A machine-learned model estimated all of the following values to approximate the stated functional; they are not calculations or measurements. Some random noise has been added.

In surrogate r2SCAN, the segregation energy (minimum dopant energy over interface sites minus its energy within the semiconductor) associated with the O_i defect at the interface of Ir2Si on SiGe(110) (remark: an idealized interface) is -0.86 eV.
If you need the segregation energy (minimum dopant energy over interface sites minus its energy within the semiconductor) for an interstitial Fe atom at the buried interface of LaGe-covered Si(111) (remark: an idealized interface), surrogate r2SCAN gives -1.3 eV.
At the surrogate HSE06 level, the defect binding energy (pair and separate parts all uncharged, positive means bound) for a single Pd interstitial as a nearest neighbour of Pt occupying one Si site in Si (Fd-3m) is 1.3 eV.
Note on an overlayer of Ag(111) on Ta-ended TaN(0001) (tungsten carbide structure) with Cl at a dose of 9.6e14 cm^-2 at the buried interface (remark: this method has passed no lab check, and failed one on pairs that react): impurity-modified work of separation with surrogate r2SCAN+rVV10 is about 0.4 J/m².
With surrogate HSE06, the defect-defect binding energy for the 1NN complex of H on the O sublattice with Cr occupying one La site in rhombohedral LaAlO3 (remark: all defects neutral) is 0.2 eV.
Applied to a pair of adjacent defects in rutile SnO2 comprising the V_Sn defect and a single Br atom replacing O, surrogate HSE06 gives the binding energy (cost of moving the two defects far apart, all species neutral) as 6.6 eV.
With surrogate r2SCAN, the relaxed work of adhesion for the TiN(001)/α-cristobalite-type SiO2(001) boundary decorated with O at 1/3 monolayer coverage (remark: not checked against measurements) is 1.55 J/m².
Method: surrogate HSE06; property: pair stabilization energy (energy saved by combining two neutral defects into a neutral complex); structure: Nb at a site normally held by W and a single Se atom replacing S in adjacent positions in the monolayer WS2 lattice; value: 0.4 eV.
The surrogate r2SCAN interface segregation energy for Al at a site normally held by Si at the interface of Si(111) with an overlayer of Ca2N (remark: an idealized interface) is -0.8 eV.
